Machine-learned estimates follow: all values approximate what the named method would give, and none is a calculation or measurement. Some random noise has been added.

Using ML-HSE, we find that the Eb (> 0 is attractive) for neutral defects for interstitial Cu next to interstitial vanadium in diamond-cubic Ge (Fd-3m) is about 0.78 eV.
The ML-r²SCAN result for the dopant segregation energy (positive if the dopant prefers the semiconductor interior to every interface site) of the H interstitial located at the Ge(001)/Pd boundary (remark: an idealized interface) is about -1.0 eV.
The ML-HSE prediction for the Eb for neutral defects (energy released on pairing) of the Sb–P complex (SbN–PGa) in alpha-GaN is 1.15 eV.
For the interface segregation energy of a single Zn atom replacing Ge where Cr meets Ge(001) (remark: an idealized interface), ML-r²SCAN yields about -0.42 eV.
For La on Ge's site next to interstitial Cu in zinc-blende SiGe (F-43m, an ordered alloy), ML-HSE gives the pairing energy for neutral defects (positive means attraction) as about 2.6 eV.
Estimated interface segregation energy (lowest-energy interface site minus semiconductor bulk site) for Cl at an interstitial site at the plane of contact between Sr and Si(110) (remark: an idealized interface) (ML-r²SCAN): -7.1 eV.
The ML-HSE pair binding energy (neutral pair from neutral constituents, positive means attraction) for the Co_In–Al_Ga complex in CuAu-I ordered In0.5Ga0.5As (an ordered alloy) is -0.2 eV.
Note on a film of Pd(001) on SrMoO₃(110) (cubic perovskite type) with N at 4.5 atoms per nm² at the interface (remark: this method has passed no lab check, and failed one on pairs that react): relaxed work of adhesion with ML-r2SCAN+rVV10 is 1.7 J m-2.
Estimated dopant segregation energy for the Nb_i defect placed at the Sr-on-Si(110) interface (remark: an idealized interface) (ML-r²SCAN): about -1.40 eV.
Here the E_bind (neutral pair from neutral constituents, positive means attraction) for the chromium interstitial neighboring the palladium interstitial in 2H-MoS2 is given by ML-HSE as about 1.2 eV.
Property: binding energy of the complex (isolated defects minus complex) for neutral pair from neutral constituents; system: a complex of substitutional Ca on the Ce site and interstitial C in ceria (CeO2); ML-HSE value: 1.88 eV.
The ML-r²SCAN value of the relaxed separation work (lower of the values for leaving the impurity on the film or on the substrate) for the Sn(100)/SiC(112̄0) (4H structure) interface with O at 1.08 monolayer coverage (remark: not checked against measurements) is 2.3 J m-2.
